formula & space group & system & method & remark & result \\
\hline
triclinic Zn$_{2}$Ga$_{2}$O$_{5}$ & P-1 & - & ML-r²SCANh & - & ion-clamped dielectric constant 3.61 \\
orthorhombic RhHf & Cmme & (113) face & ML-DFT (r2SCAN) & - & work function φ 4.06 eV \\
Bi(0001) on TeO2(101) (paratellurite structure) & - & - & ML-r²SCAN+rVV10 with HSE06 band edges & - & electron barrier height 1.50 eV \\
CoAl(110)/V-terminated cubic perovskite-structured SrVO$_{3}$(001) & - & - & ML-r²SCAN+rVV10 & this method failed a lab check & W$_{sep}$ 1.89 J/m^2 \\
a-SiO$_{2}$–Ta$_{2}$O$_{5}$–TiO$_{2}$ (80 mol% SiO$_{2}$, 14.3 mol% Ta$_{2}$O$_{5}$, 5.7 mol% TiO$_{2}$) & - & - & ML-DFT (r2SCAN) & a learned potential made the glass & formation energy E$_{f}$ -2.93 eV per atom \\
orthorhombic ordered Ba$_{0.25}$Sr$_{0.75}$O & Cmmm & Ba-site K, in the growth limit that most favours this defect & ML-r²SCAN with HSE06 band edges & further charges may be stable & midgap formation energy -0.99 eV \\
cubic Ag$_{2}$ZnH$_{4}$ & Fd-3m & - & ML-LAK & - & predicted E$_{g}$ 1.49 eV \\
hexagonal Ti$_{2}$V$_{3}$Ru & P6$_{3}$/mmc & (21-30) face & ML-DFT (r2SCAN) & - & surface energy per unit area 2.78 J/m^2 \\